None of the values below was calculated or measured; each is a machine-learned estimate of what the named method would yield. Some random noise has been added.

Surrogate r2SCAN predicts the dopant segregation energy (best interface site relative to the semiconductor interior, negative if the interface is preferred) for As on a host lattice site at the interface of Si(100) with an overlayer of TiAl₃ (remark: an idealized interface) to be -0.59 eV.
For substitutional Zn at the SiGe₃(001) face beneath a layer of Y₀.₉Hf₀.₁O₁.₅₅ (remark: an idealized interface; a learned potential made the glass), the interfacial segregation energy (energy at the preferred interface site, taking the semiconductor interior as zero) expected from surrogate r2SCAN is about -0.81 eV.
The surrogate r2SCAN prediction for the bulk-to-interface segregation energy of interstitial Ag at the Lu₀.₈Ti₀.₂O₁.₆/Si(100) interface (remark: an idealized interface; a learned potential made the glass) is about -0.85 eV.
At the surrogate r2SCAN level, the segregation energy per atom (most stable interface position minus a position inside the semiconductor) for substitutional S on the Si site at the interface between CoSi (FeSi type) and Si(110) (remark: an idealized interface) is -2.6 eV.
In this work, the segregation energy (negative when the best interface site is more stable than a site inside the semiconductor) for a substitutional Be atom at the interface between V₃Si and Ge(110) (remark: an idealized interface) at the surrogate r2SCAN level is -1.03 eV.
For an interface between ScIr₂ and SiGe(110) containing a single Ga atom replacing Si (remark: an idealized interface), we find the surrogate r2SCAN best-site segregation energy to be -0.98 eV.
What does surrogate r2SCAN give for the interface segregation energy (referenced to the dopant inside the semiconductor, negative if the best interface site attracts it) of an extra Cr atom between lattice sites at the plane of contact between Ti₃Rh₅ and Si(110) (remark: an idealized interface)? -1.8 eV.
The value we adopt for the surrogate r2SCAN segregation energy (negative when the best interface site is more stable than a site inside the semiconductor) of an interface between LaSn₃ (relaxed from COD 5910073) and Si(100) containing an interstitial Al atom (remark: an idealized interface) is -2.2 eV.
For As at a site normally held by Ge at the Ge(111) face beneath a layer of Tl (remark: an idealized interface), we find the surrogate r2SCAN bulk-to-interface transfer energy (dopant energy at the best interface site minus that in the semiconductor) to be about -1.46 eV.
